Surrogate-model predictions for known or invented materials (not simulated directly)

When amorphous Al60As35Si5 oxide is calculated with ML-r²SCAN+rVV10 (remark: a learned potential made the glass), the formation energy per atom (E$_{form}$) is -2.6 eV per atom.